Learned estimates of DFT results for real and hypothetical materials (not calculations).

We ran ML-r2SCAN on AlGe3RbSn2 (space group P4_2/mmc) and found that its intraband plasma frequency is 2.29 eV.
When gallium zirconium aluminum oxide glass (Zr/(Ga+Zr+Al) = 0.28, Al/(Ga+Zr+Al) = 0.27) is calculated with ML-r2SCAN+rVV10 (remark: a learned potential made the glass), the mass density (ρ) is 4.76 g/cm3.
When amorphous Ta51Lu49 oxide is calculated with ML-r2SCAN+rVV10 (remark: a learned potential made the glass), the elastic modulus is 107 GPa.
We ran ML-DD-RSH-CAM on N_S in Cu3NbS2Se2 (space group Cmm2) (remark: further charges may be stable) and found that its acceptor ionization energy (0/-) is 1.19 eV.
When Ba4La2Nb2O18Th3 (space group R-3m) is calculated with ML-r2SCAN, the hole mass is 2.85 m_0.
When GeMn2Pt (space group P4/mmm) is calculated with ML-r2SCAN, the bulk modulus is 121 GPa.
We ran ML-r2SCAN on the (112) face of Bi5Co5OsTi5 (space group I4/mcm) and found that its E_surf is 0.94 J/m^2.
When Sr on diamond(111) is calculated with ML-r2SCAN with HSE06 band edges (remark: this method failed a lab check), the Schottky barrier Φn is 3.82 eV.